These notes report only estimates from a machine-learned model of what the named methods would give, not calculations or measurements. Some random noise has been added.

Q: What is the ML-r2SCAN+rVV10 relaxed separation energy per unit area for rhenium(0001)/vanadium monoboride (111) (CrB type) with 1.0e15 atoms/cm² of sulfur between film and substrate (remark: this method has passed no lab check, and failed one on pairs that react)? A: about 1.33 J/m².
For a system consisting of an interface between iridium oxide and germanium(100) containing an interstitial zirconium atom (remark: an idealized interface), the ML-r2SCAN interfacial segregation energy is -6.19 eV.
Question: For the Zr-Sb pair (Zr_Ge–Sb_Ge) in zinc-blende SiGe (ordered mixed crystal), what is the binding energy (positive if they attract) (between neutral defects) in ML-HSE06? Answer: 0.7 eV.
Note that the ML-r2SCAN segregation energy (energy change on moving the dopant from inside the semiconductor to its most stable interface site) for one carbon atom in an interstitial position at the interface that germanium(100) forms with pentaniobium trisilicide (remark: an idealized interface) is about -3.76 eV.
Within ML-HSE06, the complex binding energy (neutral defects, energy cost of separating the pair) for a defect pair of a substitutional B dopant and a substitutional Ni dopant in diamond cubic elemental silicon comes to about -0.2 eV.
